Surrogate-model predictions for materials that may not exist (not first-principles results)

ML-r²SCAN run on trigonal chromium manganese aluminum carbide CrMnAlC in P-3m1 finished: stiffness matrix element C44 = 123.5 GPa
ML-r²SCAN run on cubic Ag-Au-Zr compound Ag3AuZr8 in Pm-3m finished: stiffness matrix element C44 = 63.0 GPa
ML-r²SCAN run on Sr2Cu3Ga4Al in P-4m2 finished: stiffness matrix element C44 = 44.7 GPa
ML-r²SCAN run on orthorhombic Zr-Nb-Co compound Zr2NbCo2 in Immm finished: stiffness matrix element C44 = 33.6 GPa
ML-r²SCAN run on monoclinic Ca-La-Ni compound Ca2La3Ni2 in C2/m finished: stiffness matrix element C44 = 17.8 GPa
ML-r²SCAN run on tetragonal Mn-La-Cu compound MnLa5Cu4 in P4/mmm finished: stiffness matrix element C44 = 20.5 GPa
ML-r²SCAN run on triclinic Tb5Y5As7N7 in P-1 finished: stiffness matrix element C44 = 49.8 GPa
ML-r²SCAN run on Ta4Ge3Mo8Pt3C6 in P-6m2 finished: stiffness matrix element C44 = 124.8 GPa